* ScNiPdIn [F-43m, no. 216]: ML-r2SCAN meta-GGA smallest eigenvalue of the unscreened plasma frequency tensor 5.23 eV
* La2Al4AgSi3 [P-4m2, no. 115]: ML-r2SCAN meta-GGA smallest eigenvalue of the unscreened plasma frequency tensor 2.73 eV
* U3Co20Ti6 [Fm-3m, no. 225]: ML-r2SCAN meta-GGA smallest eigenvalue of the unscreened plasma frequency tensor 1.88 eV
* YIr2Hf2 [I4/mmm, no. 139]: ML-r2SCAN meta-GGA smallest eigenvalue of the unscreened plasma frequency tensor 3.33 eV
* Ta3Ni7 [C2/c, no. 15]: ML-r2SCAN meta-GGA smallest eigenvalue of the unscreened plasma frequency tensor 2.05 eV
* LaGdP [P-62m]: ML-r2SCAN meta-GGA smallest eigenvalue of the unscreened plasma frequency tensor 1.73 eV
* Ca3Mg9B2As [P-3m1, no. 164]: ML-r2SCAN meta-GGA smallest eigenvalue of the unscreened plasma frequency tensor 2.56 eV
* AgIn4GeSe8 [R3m, no. 160]: ML-r²SCAN+rVV10 smallest eigenvalue of the unscreened plasma frequency tensor 1.62 eV
* Ir2Pd2Si [C2/c]: ML-r2SCAN meta-GGA smallest eigenvalue of the unscreened plasma frequency tensor 2.75 eV
* Ca2Au2InAl3 [Cm, no. 8]: ML-r2SCAN meta-GGA smallest eigenvalue of the unscreened plasma frequency tensor 3.82 eV
* MgIn2Ge2 [I4/mmm, no. 139]: ML-r2SCAN meta-GGA smallest eigenvalue of the unscreened plasma frequency tensor 4.48 eV
* Sc6W5In [Immm]: ML-r2SCAN meta-GGA smallest eigenvalue of the unscreened plasma frequency tensor 2.52 eV
* La6Co3Sb3Pd2Rh2 [Pbcm, no. 57]: ML-r2SCAN meta-GGA smallest eigenvalue of the unscreened plasma frequency tensor 1.05 eV
* Ni2Cu [Immm, no. 71]: ML-r2SCAN meta-GGA smallest eigenvalue of the unscreened plasma frequency tensor 6.12 eV
* Mg5CuSn [P4/mmm, no. 123]: ML-r2SCAN meta-GGA smallest eigenvalue of the unscreened plasma frequency tensor 5.25 eV
* Cu2MnSn [Fm-3m, no. 225]: ML-r2SCAN meta-GGA smallest eigenvalue of the unscreened plasma frequency tensor 6.23 eV
* La2Pd3GaIn4 [P-4m2]: ML-r2SCAN meta-GGA smallest eigenvalue of the unscreened plasma frequency tensor 2.82 eV
* Y2In2AgSn3 [R3m, no. 160]: ML-r2SCAN meta-GGA smallest eigenvalue of the unscreened plasma frequency tensor 3.49 eV
* Al5Ge [Cm]: ML-r2SCAN meta-GGA smallest eigenvalue of the unscreened plasma frequency tensor 9.23 eV
* Co3Sn4Ge [I4/mmm]: ML-r2SCAN meta-GGA smallest eigenvalue of the unscreened plasma frequency tensor 2.79 eV
* FePd5Cu4 [P4/mmm, no. 123]: ML-r2SCAN meta-GGA smallest eigenvalue of the unscreened plasma frequency tensor 4.77 eV
* BaLa3Au12 [R-3m]: ML-r2SCAN meta-GGA smallest eigenvalue of the unscreened plasma frequency tensor 2.81 eV
* Ba2AuS3 [Immm, no. 71]: ML-r²SCAN+rVV10 smallest eigenvalue of the unscreened plasma frequency tensor 0.10 eV
* SrAuGa4 [Cmcm, no. 63]: ML-r2SCAN meta-GGA smallest eigenvalue of the unscreened plasma frequency tensor 4.29 eV